ML estimates for real and hypothetical materials (not calculations)

Q: What does ML-r2SCAN+rVV10 give for a-Ge12Sb38S50 (at.%) (remark: a learned potential made the glass)?
A: The energy of formation ΔEf is -0.15 eV per atom.

Task: estimate the ML-r2SCAN meta-GGA result for VAgHg2PbS6 (space group P3).
Answer: isotopically pure average lattice thermal conductivity at 300 K (r2SCAN, BTE) 0.40 W/(m K)

Task: estimate the ML-HSE06 + SOC result for the AlAs0.0625Sb0.9375/InAs0.4375P0.5625 interface on GaAs(001) (remark: this method failed a lab check).
Answer: conduction-band offset (second layer minus the first layer) -0.32 eV

Task: estimate the ML-r2SCAN+rVV10 result for the Co2MnSi(110) [Fm-3m]/aluminum nitride (11-20) [P6_3mc] interface (remark: this method failed a lab check).
Answer: ideal work of separation (W_sep) 1.99 J/m2